crystal; space group; theory; result
La2MnCu8; #123; ML-DFT-r2SCAN; formation energy -0.02 eV per atom
PdAg(001) surface; #129; ML-DFT-r2SCAN; adsorption energy of NH3 by r2SCAN -0.43 eV